Estimates, from a fitted model

# ML-estimated optical refractive index; ML-estimated volume per atom [Å³]
RbNaW3O10, 2.05 14.26
Li2CdSO5, 1.63 11.37
NdGdO3, 2.09 14.96
Cd0.3Pb0.7F2, 1.72 15.64
Tb5Pb2ClO9, 2.13 16.69
Ba3Hf2SnO9 (P-3m1, no. 164), 2.05 14.37
SrFe2(SiO4)2, 1.82 12.81
Y2Cr4O9 (Pbam, no. 55), 2.20 10.87